ML estimates for known or invented materials

double-layer CoTiSe3 by ML-r²SCAN+rVV10 (remark: this method failed a lab check) -> work of separation 0.359 J/m2